Estimates from a network trained on simulations for materials that may not exist.

compound  symmetry  method  remark  estimated band gap [eV]
C5H4TlN10  P-1, no. 2  ML-HSE  -  2.57
hexagonal SmO3H3  -  ML-HSE  4f levels left out  5.35
In4Bi2O9  P2_12_12, no. 18  ML-DD-r2SCANH with spin-orbit coupling  -  3.92
ScYCSe  P-3m1, no. 164  ML-HSE  -  0.18
RhRbS2  P2_1, no. 4  ML-DD-RSH-CAM with spin-orbit coupling  -  2.27
KIn(TeO3)2  Pnma  ML-PBE0  -  5.06
AgCdInSe3  C222  ML-evGW0  -  1.06
U2RhKS4  Cmcm, no. 63  ML-HSE  -  0.00